According to ML-r2SCAN, a neutral oxygen vacancy (V_O) in bismuth platinate pyrochlore (O-rich) has an energy of formation of 1.99 eV. At the ML-HSE06 level, the (100) surface plane of CaTa2O4 [No. 57] (from the bulk band edges) shows a valence band maximum below the vacuum level of 2.86 eV. According to ML-r2SCAN, BaSr6CuAg [Fm-3m] has an estimated electronic band gap of 0.00 eV. At the ML-r2SCAN with HSE06's shift level, a-GaSnSi (atomic ratio Ga:Sn:Si = 27:6:67) (remark: a learned potential made the glass; this method failed a lab check) shows an estimated Tauc-plot optical bandgap of 1.11 eV. At the ML-r2SCAN with HSE06 band edges level, a bismuth vacancy (V_Bi) in EuBi2O4Cl [No. 123] (optimal growth conditions for forming the defect) (remark: further charges may be stable) shows a formation energy ΔEf with the Fermi level at the center of the bandgap of 3.03 eV. At the ML-HSE06 level, ZnCoIO6 [C2] shows an estimated electronic band gap of 3.29 eV. According to ML-r2SCAN, CsHgPO4 [P21/c] has a static dielectric constant κ of 8.0. At the ML-r2SCANh level, CuNi3Ge4S8 [P1] (remark: without LO-TO splitting) shows a top zone-centre optical mode of 381 cm-1. At the ML-r2SCAN level, calcium copper selenite [No. 15] shows an electron effective mass of 21.9 m_e. According to ML-r2SCAN+rVV10, the (011) surface plane of YSbTe [No. 60] has an E_vac − EF of 4.64 eV. At the ML-r2SCAN level, a single barium impurity atom in hafnium [No. 194] shows a ΔH_sol (elemental solute reference) of 3.07 eV. According to ML-r2SCAN, the (10-10) surface plane of β-beryllium nitride has a valence band maximum below the vacuum level of 5.04 eV. According to ML-r2SCAN, the (100) surface plane of Al2GaN3 [No. 33] has a valence band maximum below the vacuum level of 5.82 eV. According to ML-r2SCAN with HSE06 band edges, a gallium atom occupying a tin lattice site (Ga_Sn) in tin dioxide [No. 61] (remark: further charges may be stable) has a trap level Et − Ev (1-/0) of 1.29 eV. According to ML-r2SCAN, quasi-harmonic to first order, Ge2Pd5N3 [No. 113] has a r²SCAN orientation-averaged coefficient of linear thermal expansion at room temperature of 9.4 10⁻⁶/K. At the ML-HSE06 + SOC level, GaAs0.9375Sb0.0625/ZnSe0.6875Te0.3125 on In0.3125Ga0.6875As(110) (remark: this method failed a lab check) shows a valence band discontinuity ΔEv (positive if higher in GaAs0.9375Sb0.0625) of 0.65 eV. According to ML-HSE06, Te vacancy in TaNbAg6Te8 [P-43m] (remark: further charges may be stable) has a trap level Et − Ev (1-/0) of 1.56 eV. According to ML-HSE06, the (001) surface plane of Ba7Ca(O2)8 [No. 139] (from the bulk band edges) has a valence band maximum below the vacuum level of 4.99 eV. At the ML-r2SCAN level, the (001) surface plane of FeRu6Ga5 [No. 65] shows an E_vac − EF of 4.53 eV. At the ML-r2SCAN level, PtIn on amorphous ZrO2 (remark: a learned potential made the glass; this method failed a lab check) shows a metal gate effective work function of 4.18 eV. At the ML-r2SCAN+rVV10 level, the (2-1-12) surface plane of TlBi2Br2 [No. 162] shows an E_surf of 0.25 J/m². At the ML-r2SCAN with HSE06 band edges level, Si(111) covered by BePd (remark: this method failed a lab check) shows an electron barrier height of 0.61 eV. At the ML-RPBE level, the (0001) surface plane of SmNb4Se8 [No. 194] shows an adsorption energy of atomic hydrogen at the GGA-RPBE level of -0.13 eV. At the ML-r2SCAN+rVV10 level, polar orthorhombic ZrO2(100) on a GaSe(0001) (P6_3/mmc) substrate (remark: this method failed a lab check) shows a work of interfacial separation of 0.31 J/m².